Surrogate-model predictions

[surrogate HSE06] low quartz (SiO2), substitutional tin on the silicon sublattice next to tellurium on the oxygen site: energy lowering upon pairing, Sn_Si(0) + Te_O(+2) → Sn_Si–Te_O(+2) = 1.42 eV
[surrogate HSE06] 4H-SiC, complex of Ga substituting for Si and a Co_i interstitial: charge-neutral pair binding energy = 3.05 eV
[surrogate HSE06] diamond, Al substituting for C adjacent to a single Fe interstitial: binding energy (positive if they attract) (Al_C(-1) + Fe_i(+1) → Al_C–Fe_i(0)) = 1.72 eV
[ML-HSE06] HfZrO4 (space group Pc), Be_Zr-V_O pair, an ordered alloy (remark: shallow levels aren't counted): location of ε(-2/-4) above the valence band edge = 5.47 eV
[estimated HSE06] wurtzite GaN (space group P63mc), Ta on Ga's site next to a vacancy of N (remark: shallow levels aren't counted): transition level for 0/-1 relative to the VBM = 3.11 eV
[ML-HSE06] monoclinic HfO2 (space group P21/c), titanium in place of one hafnium atom beside tantalum replacing a hafnium atom (remark: shallow levels aren't counted): thermodynamic +2/+1 level above the valence band = 0.11 eV
[ML-estimated HSE06] monoclinic Ga2O3, nearest-neighbor pair of substitutional Cd on the Ga sublattice and Be on the Ga site: binding energy (positive if they attract) (Be_Ga(0) + Cd_Ga(+1) → Be_Ga–Cd_Ga(+1)) = 0.78 eV
[estimated HSE06] wurtzite AlN (space group P63mc), Sc on Al's site next to interstitial K (remark: shallow levels aren't counted): +1/-1 level relative to the VBM = 5.24 eV